Estimated by a model fitted to DFT

At the ML-predicted r2SCAN level, substitutional P on the O sublattice diffusing with a O vacancy, q = +1 in Al2O3 (C2/m) (θ-phase) shows a migration barrier of 2.75 eV.

At the ML-predicted HSE06 level, a complex of the S_O substitutional defect and a single Mo atom replacing Hf at nearest-neighbour separation in baddeleyite-type HfO2 shows a binding energy (positive if they attract) (Mo_Hf(+2) + S_O(0) → Mo_Hf–S_O(+2)) of 0.44 eV.

At the ML-estimated HSE06 level, the nearest-neighbour configuration of substitutional Mn on the Ga site and Re occupying one Ga site in InGaZnO4 (P2/m) (an ordered alloy) (remark: shallow levels aren't counted) shows a (+2/+1) level measured from the valence band maximum of 2.24 eV.

According to surrogate HSE06, Ba on the W sublattice in the first coordination shell of one Li atom in an interstitial position in bulk 2H-WSe2 has a neutral binding energy of 1.61 eV.

According to surrogate HSE06, B at a site normally held by C as a nearest neighbour of one Sr atom in place of a host C atom in 4H-SiC has a binding energy, neutral complex from neutral partners of 1.74 eV.

According to ML-estimated r2SCAN, the Ru_Ge-V_Ge pair carrying total charge +1 in Ge (Fd-3m) (diamond-cubic) has an energy barrier for diffusion (excluding formation) of 1.23 eV.

According to ML-estimated HSE06, arsenic on the hafnium site paired with a C_i interstitial in Hf0.5Zr0.5O2 in hafnia's polar orthorhombic form, with Hf and Zr in alternate (001) planes (remark: shallow levels aren't counted) has a location of ε(+5/+3) above the valence band edge of 2.37 eV.

According to estimated HSE06, Hf on Si's site next to Na on Si's site in α-quartz SiO2 has a binding energy of the neutral pair of 1.21 eV.